Rough figures, taken from calculations and perturbed at random.

With exchange and correlation described by approximate HSE06 hybrid DFT, the migration barrier (in all three dimensions) for Mo_i migration in 3C-SiC (F-43m, cubic, neutral) is about 2.63 eV.
For Ta-vacancy-assisted migration of Ta-site Si in bcc Ta (Im-3m, cubic), approximate r2SCAN meta-GGA gives the migration barrier (in all three dimensions) as about 0.57 eV.
Entry for the InAlP (In fraction 0.1875)/GaAsP (P fraction 0.5) heterojunction on AlP(001): approximate HSE06 + SOC electron barrier from the first layer into the second = 0.5 eV.
We report the approximate r²SCAN+rVV10 with HSE06 band edges conduction offset (film less substrate) for AlGaN2(100) [wurtzite (11-20)] with a Ta3N5(110) overlayer as -1.8 eV.
The approximate r²SCAN (VASP, on a learned potential's structure, mesh ang: 32) segregation energy per defect for the Ir Σ11(113) grain boundary with H at interstitial sites 1 and 2 and P substituted at the tight site is about -0.7 eV.
Based on approximate r²SCAN+rVV10 with HSE06 band edges, the conduction offset (film less substrate) for Nb2Se9(001) with a Ba4As2O(001) overlayer is estimated at about -0.08 eV.
